Neither calculated nor measured, every value below is a machine-learned model's estimate of what the named method would find. Some random noise has been added.

The entry for a single Au interstitial in the interfacial region of BaGe6 (relaxed from COD 4341768)/Si (110) (remark: an idealized interface) records the ML-predicted r2SCAN energy of segregation (dopant at the optimal interface site minus dopant in the semiconductor) as -3.11 eV.
The ML-predicted r2SCAN functional places the relaxed work of separation for Ag (111) deposited over 1/4 ML of H on anti-rutile-type Ti2N (101) (remark: not checked against measurements) at about 1.5 J/m².
Using ML-predicted r2SCAN, we find that the interfacial segregation energy (energy at the preferred interface site, taking the semiconductor interior as zero) for one C atom in place of a host Si atom in the interfacial region of Ca (fcc)/Si (100) (remark: an idealized interface) is -0.5 eV.
In the case of As on N's site next to In on Ga's site in wurtzite GaN (P63mc), the pair binding energy (isolated defects minus complex) for neutral pair from neutral constituents from ML-predicted HSE06 is 0.7 eV.
The predicted binding energy (positive if they attract) (between neutral defects) for interstitial gold neighboring interstitial gold in anatase (TiO2), using ML-predicted HSE06, is about 0.1 eV.
If ML-predicted HSE06 is used for a Be_Si-Ba_Si pair in 4H-silicon carbide, the resulting association energy (isolated defects minus complex) for neutral defects is 1.1 eV.
For Br incorporated on the Si sublattice adjacent to C incorporated on the Si sublattice in zinc-blende SiGe (alloy with ordered site occupancy), the pair binding energy for neutral defects (> 0 is attractive) at the ML-predicted HSE06 level of theory is 0.88 eV.
Going by ML-predicted HSE06, the total complex binding energy (summed formation energies of the neutral constituents minus that of the neutral cluster) for a monovacancy with one B and three Sb substituted in its first shell in diamond-cubic Ge (Fd-3m) should be 4.9 eV.
The short answer is that the ML-predicted r2SCAN segregation energy per dopant atom for an extra Au atom between lattice sites at an interface site in the Pt (fcc)/Ge (100) stack (remark: an idealized interface) is about -2.5 eV.
